Surrogate-model predictions

cubic KCl(100) with a zircon-type HfSiO4(110) overlayer was studied in ML-predicted r2SCAN+rVV10, where its separation work equals 0.3 J/m^2.
Within ML-predicted r2SCAN+rVV10, trigonal GaPO4(10-10) with a rhombohedral MoS2(0001) overlayer is found to have a separation work of 0.2 J/m^2.
hexagonal Zr5Al3C(10-10) with a hexagonal Re(0001) overlayer was studied in ML-predicted r2SCAN+rVV10, where its separation work equals 4.1 J/m^2.
Within ML-predicted r2SCAN+rVV10, fcc Pb(100) with a TiSi2(001) [Cmcm] overlayer is found to have a separation work of 1.2 J/m^2.
Pnnm Ti2Se(010) on I41md NbAs(101) was studied in ML-predicted r2SCAN+rVV10, where its separation work equals 3.5 J/m^2.
Within ML-predicted r2SCAN+rVV10, orthorhombic V6Si5(011) with a hexagonal Sr(0001) overlayer is found to have a separation work of 1.8 J/m^2.
orthorhombic ZrPtGe(001) with a fluorite-type PtIn2(111) overlayer was studied in ML-predicted r2SCAN+rVV10, where its separation work equals 2.2 J/m^2.
Within ML-predicted r2SCAN+rVV10, cubic ZnSe(110) with a rhombohedral Ni3S2(10-11) overlayer (remark: this method failed a lab check: work of separation) is found to have a separation work of 0.5 J/m^2.
a film of Be(0001) on monazite-structured LaPO4(010) was studied in ML-predicted r2SCAN+rVV10 (remark: this method failed a lab check: a work of adhesion's change between two substrates), where its ideal work of separation (W_sep) equals 0.5 J/m^2.
rhombohedral RbLuO2(0001) with an InSe(0001) [P6_3/mmc] overlayer was studied in ML-predicted r2SCAN+rVV10, where its separation work equals 0.3 J/m^2.
Within ML-predicted r2SCAN+rVV10, Im-3m Na(110) on Ibam Ba2ZnAs2(010) (remark: this method failed a lab check: work of separation) is found to have a separation work of 0.4 J/m^2.
Within ML-predicted r2SCAN+rVV10, Pm-3m NbRh3(100) on P63/m Nb3Te4(10-10) is found to have a separation work of 2.4 J/m^2.
Pm-3m NbRh3(110) on Pnma PrScO3(100) was studied in ML-predicted r2SCAN+rVV10 (remark: this method failed a lab check: work of separation), where its separation work equals 2.4 J/m^2.
I4/mmm La2BiO2(103) on Fm-3m TiN(100) was studied in ML-predicted r2SCAN+rVV10, where its separation work equals 1.1 J/m^2.
Within ML-predicted r2SCAN+rVV10, cubic GaAs(100) with a tetragonal TiGa3(001) overlayer (remark: this method failed a lab check: work of separation) is found to have a separation work of 1.8 J/m^2.
Within ML-predicted r2SCAN+rVV10, La(111) on TiSi(210) (FeB structure) (remark: this method has passed no lab check, and failed one on pairs that react) is found to have an ideal work of separation (W_sep) of 2.3 J/m^2.
tetragonal Sr4As2O(101) with a tetragonal Y2BiO2(103) overlayer was studied in ML-predicted r2SCAN+rVV10 (remark: this method failed a lab check: work of separation), where its separation work equals 0.8 J/m^2.
Within ML-predicted r2SCAN+rVV10, orthorhombic BiInO3(010) with a tetragonal V8N(100) overlayer (remark: this method failed a lab check: work of separation) is found to have a separation work of 4 J/m^2.
Within ML-predicted r2SCAN+rVV10, tetragonal WB(001) with a tetragonal YSi2(101) overlayer is found to have a separation work of 2.8 J/m^2.
P63mc MoN(10-10) on I-4 Zr3Te(100) was studied in ML-predicted r2SCAN+rVV10, where its separation work equals 3.2 J/m^2.
C40 TaGe2(10-10) with a CrB-type NiB(110) overlayer was studied in ML-predicted r2SCAN+rVV10, where its separation work equals 3.3 J/m^2.
trigonal La2O3(01-11) with a rhombohedral Al4C3(0001) overlayer was studied in ML-predicted r2SCAN+rVV10, where its separation work equals 0.9 J/m^2.
α-Li3N(10-10) with an orthorhombic BiVO4(010) overlayer was studied in ML-predicted r2SCAN+rVV10, where its separation work equals 0.9 J/m^2.
fcc Co(100) with a L12 Ni3Si(111) overlayer was studied in ML-predicted r2SCAN+rVV10, where its separation work equals 4.3 J/m^2.